{"formula": "Ga₄CuMg₂ (111) surface", "sg": "#123", "xc": "ML-RPBE", "RPBE adsorption energy of N [eV]": 0.21}
{"formula": "Ir₂RhNi₂ (111̄) surface", "sg": "#8", "xc": "ML-BEEF-vdW, on RPBE's structures", "O adsorption energy (BEEF-vdW) [eV]": 0.21}
{"formula": "Ti2WRh9", "sg": "P4/mmm", "case": "(001) surface", "xc": "ML-BEEF-vdW, on RPBE's structures", "adsorption energy ΔE_ads of CO calculated with the BEEF-vdW functional [eV]": -1.94}
{"formula": "Ga₃CuSc₄ (101̄7) surface", "sg": "#166", "xc": "ML-RPBE", "RPBE adsorption energy of H [eV]": -0.79}
{"formula": "Cu₂Ti₂S₅ (011) surface", "sg": "#47", "xc": "ML-RPBE", "RPBE adsorption energy of C [eV]": 3.94}
{"formula": "AlNi₂Nd₂ (011) surface", "sg": "#71", "xc": "ML-RPBE", "adsorption energy of CO calculated with the RPBE functional [eV]": -1.80}
{"formula": "La3P2O", "sg": "Pnma", "case": "(101) surface", "xc": "an ML model of the study of adsorption in HSE06 (starting from r2SCAN's structures)", "hybrid-DFT (HSE06) adsorption energy for *S [eV]": -3.16}
{"formula": "Bi2O5", "sg": "C2/c", "case": "(001) surface", "xc": "ML-DFT-r2SCAN", "ΔE_F* (r2SCAN) [eV]": 1.29}